Estimated by a model fitted to DFT

ML-HSE06 predicts that Mo on In's site next to interstitial N in bixbyite In2O3 has a binding energy with the Fermi level at the conduction band's bottom of 1.57 eV. ML-HSE06 predicts that a single Cl atom replacing O and an interstitial Cu atom side by side in α-Al2O3 has a complex binding energy, Cl_O(+1) + Cu_i(-1) → Cl_O–Cu_i(0) of 1.28 eV. surrogate HSE06 predicts that the interstitial Pt atom carrying total charge +1 in bulk 2H-MoS2 has an activation energy for migration of 0.76 eV. surrogate r²SCAN predicts that vanadium interstitial migration in anatase titanium(IV) oxide (2+ charge state) has a migration barrier of 1.34 eV. ML-HSE06 gives a nearest-neighbor pair of substitutional Sr on the Sn sublattice and K in place of one Sn atom in alpha-SnO (remark: shallow levels aren't counted) a ε(0/-1) above the valence band maximum of 0.22 eV. ML-predicted HSE06 predicts that the Ca_Al substitutional defect paired with the K_i defect at nearest-neighbour distance in wurtzite AlN (remark: shallow levels aren't counted) has a thermodynamic charge transition level (+2/+1) from the valence band of 0.09 eV. estimated HSE06 predicts that the Be-on-La substitution directly beside the Ga_Al substitutional defect in rhombohedral LaAlO3 in R-3c (remark: shallow levels aren't counted) has a 0/-1 transition level relative to the CBM (downward) of 4.62 eV. ML-predicted r2SCAN gives B on interstitial sites with charge -3 in polar orthorhombic HfO2 a migration energy of 1.35 eV. surrogate r2SCAN gives the 0 state of mobile interstitial C in Si2N2O (orthorhombic) a rate-limiting migration barrier of 1.95 eV. ML-predicted HSE06 predicts that a single H interstitial immediately neighbouring As on the O sublattice in crystalline InGaZnO4, with Ga and Zn ordered in rows (remark: shallow levels aren't counted) has a position of the +2/+1 level above the VBM of 1.49 eV. ML-predicted r2SCAN predicts that P on the N site paired with a N vacancy in rock-salt TiN has a kinetic barrier to long-range diffusion of 4.05 eV. ML-HSE06 predicts that a complex of a single As atom replacing C and Se occupying one C site at nearest-neighbour separation in diamond (remark: shallow levels aren't counted) has a location of ε(+1/0) above the valence band edge of 3.53 eV. estimated HSE06 gives bromine substituting for antimony paired with zinc on the gallium site in zinc-blende GaSb a stabilization energy of the pair in Br_Sb(+1) + Zn_Ga(-1) → Br_Sb–Zn_Ga(0) of 0.52 eV. ML-predicted HSE06 gives the B-on-Zr substitution with substitutional Si on the Zr site as its nearest neighbour in monoclinic ZrO2 (remark: shallow levels aren't counted) a 0/-1 thermodynamic level (from VBM) of 1.13 eV. ML-estimated HSE06 gives Mg on the Cu sublattice and the Ni_i defect on neighbouring sites in cuprite Cu2O a binding energy of the pair in charge state 0 of 0.37 eV. ML-HSE06 gives the 1NN complex of Sb substituting for Ge with interstitial F in zinc-blende SiGe in F-43m (an ordered alloy) a binding energy (attraction positive) for Sb_Ge(+1) + F_i(-1) → Sb_Ge–F_i(0) of 0.45 eV.